Surrogate-model predictions

HfSiO4 (I41/amd), Re on Hf's site next to interstitial Ni | estimated HSE06 hybrid DFT (remark: shallow levels aren't counted) | ε(4+/3+) − E_v 1.47 eV
InP (indium phosphide), W–Li complex (W_In–Liᵢ) | ML-predicted HSE06 hybrid DFT | complex binding energy (neutral defects, isolated defects minus complex) 0.28 eV
AlN (aluminum nitride), Li–P complex (Li_Al–P_Al) | surrogate HSE06 hybrid DFT (remark: shallow levels aren't counted) | ε(0/2-) − E_v 4.88 eV
ZnO (zinc oxide), Ag–Cd complex (Ag_Zn–Cd_Zn) | ML-estimated HSE06 hybrid DFT (remark: shallow levels aren't counted) | ε(+/0) − E_v 0.33 eV
GaN (gallium nitride), S–C complex (S_N–Cᵢ) | ML-estimated HSE06 hybrid DFT (remark: shallow levels aren't counted) | ε(2+/+) − E_v 1.12 eV
beta-gallium oxide, C–K complex (C_O–Kᵢ) | ML-predicted HSE06 hybrid DFT | complex binding energy (Fermi level at the host's own trapped hole's level, isolated defects minus complex) -1.71 eV
HfZrO4 (Pc), Al on Hf's site next to Ca on Hf's site, an ordered alloy | ML-predicted HSE06 hybrid DFT | complex binding energy (Al_Hf′ + Ca_Hf× → (Al_Hf-Ca_Hf)′, isolated defects minus complex) 1.22 eV
Si (silicon), Pd–Sn complex (Pd_Si–Sn_Si) | ML-HSE06 hybrid DFT | complex binding energy (Pd_Si′ + Sn_Si× → (Pd_Si-Sn_Si)′, isolated defects minus complex) 0.13 eV